Surrogate-model predictions

Task: estimate the surrogate r²SCAN+rVV10 result for Bi₂Ir₂O₇(111) (Fd-3m)/YNbO₄(22-1) (C2/c) (remark: this method failed a lab check: work of separation).
Answer: work of separation 1.6 J/m²

Task: estimate the surrogate r²SCAN+rVV10 result for TiSi₂(010) (Fddd)/ScAlN₂(100) (Pmc2₁) [wurtzite (11-20)] (remark: this method failed a lab check: work of separation).
Answer: work of separation 1.9 J/m²

Q: What does surrogate r²SCAN+rVV10 give for MoN(10-10) (P6₃mc)/IrSi(101) (Pnma)?
A: The work of separation is 2.9 J/m².

Q: What does surrogate r²SCAN+rVV10 give for the MoN(0001)–Ca(001) interface (remark: this method has passed no lab check, and failed one on pairs that react)?
A: The work of separation is 3 J/m².

Task: estimate the surrogate r²SCAN+rVV10 result for the YVO₄(110)–CoAl(110) interface (remark: this method failed a lab check: a work of adhesion's change between two substrates).
Answer: work of separation 1.2 J/m²

Q: What does surrogate r²SCAN+rVV10 give for Pt(100) (Fm-3m)/CuInS₂(110) (I-42d) (remark: this method failed a lab check: work of separation)?
A: The work of separation is 2.1 J/m².

Q: What does surrogate r²SCAN+rVV10 give for ZrRu(110) (Pm-3m)/LaZn(111) (Pm-3m)?
A: The work of separation is 2.8 J/m².

Q: What does surrogate r²SCAN+rVV10 give for R3m Sb2TeSe2(0001) on R-3c NdAlO3(0001)?
A: The work of separation is 0.3 J/m².

Q: What does surrogate r²SCAN+rVV10 give for Mo₂N(100) (I4₁/amd)/Ag(110) (Fm-3m)?
A: The work of separation is 2.3 J/m².

Task: estimate the surrogate r²SCAN+rVV10 result for TbMg(110) (Pm-3m)/CaNb₂O₆(100) (Pbcn) (remark: this method failed a lab check: work of separation).
Answer: work of separation 0.8 J/m²

Q: What does surrogate r²SCAN+rVV10 give for the BaO-terminated BaZrO₃(001)–Ga(010) interface (remark: this method failed a lab check: a work of adhesion's change between two substrates)?
A: The work of separation is 0.8 J/m².

Q: What does surrogate r²SCAN+rVV10 give for Mo₂C(101) (Pbcn)/LiCl(100) (Fm-3m) (remark: this method failed a lab check: work of separation)?
A: The work of separation is 0.9 J/m².

Q: What does surrogate r²SCAN+rVV10 give for Mo₃Ge(100) (Pm-3n)/Cu₂ZnSnS₄(100) (I-4) (remark: this method failed a lab check: work of separation)?
A: The work of separation is 2.5 J/m².

Q: What does surrogate r²SCAN+rVV10 give for InSe(0001) (P6₃/mmc)/TlInS₂(0001) (P6₃/mmc)?
A: The work of separation is 0.2 J/m².

Q: What does surrogate r²SCAN+rVV10 give for Sr(001) on Nb2C(01−11) (anti-CdI2 structure) (remark: this method has passed no lab check, and failed one on pairs that react)?
A: The work of separation is 1.6 J/m².

Q: What does surrogate r²SCAN+rVV10 give for NdGa₂(10-12) (P6/mmm)/Pt₂Si(112) (I4/mmm)?
A: The work of separation is 2.9 J/m².